Formula; Symmetry; Theory; η_max of an ideal 0.5 μm thick solar cell (direct transitions only) [%]
C₂H₆SrO₆; No. 14; ML-r2SCAN+rVV10 shifted to the HSE06 gap; 0.0
Ra4MnGa2Se6F4; Cmce; ML-r2SCAN shifted to the HSE06 gap; 1.3
F₈SrY₂; No. 12; ML-r2SCAN shifted to the HSE06 gap; 0.0
C₅H₇IrO; No. 14; ML-r2SCAN+rVV10 shifted to the HSE06 gap; 3.1
F₇Sr₂Y; No. 8; ML-r2SCAN shifted to the HSE06 gap; 0.0
Mg₂O₆ScW; No. 1; ML-r2SCAN+U shifted to the HSE06 gap; 15.6
Ca₂GeS₃; No. 71; ML-r2SCAN shifted to the HSE06 gap; 18.1
BiK₂Se₄Y; No. 1; ML-r2SCAN+rVV10 shifted to the HSE06 gap; 7.3
Ga₇H₁₄N₄OS; No. 2; ML-r2SCAN+rVV10 shifted to the HSE06 gap; 1.1
EuO₆RaTlW; No. 216; ML-r2SCAN shifted to the HSE06 gap; 18.6
GeS₄Sr₃; No. 25; ML-r2SCAN+rVV10 shifted to the HSE06 gap; 27.0
BeMgTe₂; No. 143; ML-r2SCAN+rVV10 shifted to the HSE06 gap; 1.5
BaCuS₂SeY; No. 63; ML-r2SCAN shifted to the HSE06 gap; 6.9
Na3LiK2H6; C2/m; ML-r2SCAN+rVV10 shifted to the HSE06 gap; 0.0
Br₂NiO₆Se₂Sr₂; No. 1; ML-r2SCAN+U shifted to the HSE06 gap; 0.0
Br₈K₆Pb; No. 109; ML-r2SCAN+rVV10 shifted to the HSE06 gap; 0.0
Y(SH)S; P21/m; ML-r2SCAN shifted to the HSE06 gap; 1.0
Cu₃S₃Tb; No. 148; ML-r2SCAN+rVV10 shifted to the HSE06 gap; 9.3
C₇H₁₆Ge₉As; No. 9; ML-r2SCAN+rVV10 shifted to the HSE06 gap; 8.7
PbMnIn2I6; R3; ML-r2SCAN+U+rVV10 shifted to the HSE06 gap; 6.6
TbC6N9; Cmcm; ML-r2SCAN shifted to the HSE06 gap; 0.0
SnSbO5; C2/c; ML-r2SCAN+U shifted to the HSE06 gap; 9.2
FrNaO₄S; No. 82; ML-r2SCAN shifted to the HSE06 gap; 0.0
double perovskite La₂LiO₆Ru; -; ML-r2SCAN shifted to the HSE06 gap; 6.9